Estimates, from a fitted model

compound | ML-estimated C_44 [GPa]
Nb4.2Ni8.8: 97
Mo3Sb5.7O1.3: 62
NbTiDy: 24.5
ScSb6Al6: 28.7
HfN2: 189
CaPb2F8: 26.0
cubic Y4Si3 [I-43d]: 43.1
Cl3Sb7: 21.4
CoB2 [P6/mmm]: 132
Ti2.25Sn0.75NiAl2C: 91
Sn4CSe3S2: 19.8
Rb3Zr2F11: 11.7
Mo3Sb2.2Te4.8: 32.3
Mg0.99Mn0.01O2H2: 21.8
CsCdI2Br: 5.9
Hf0.88In0.12O1.9434: 80